rhombohedral Y2Pt3Al (R-3m, #166)
functional: ML-DFT-r2SCAN
Debye temperature: 295 K

orthorhombic Na5Sb6O18 (Pnc2, #30)
functional: ML-DFT-r2SCAN
Debye temperature: 529 K

triclinic Zr7O8N4 (P-1, #2)
functional: ML-DFT-r2SCAN
Debye temperature: 571 K

Sc3Ru2Ni (P4/mmm)
functional: ML-DFT-r2SCAN
Debye temperature: 393 K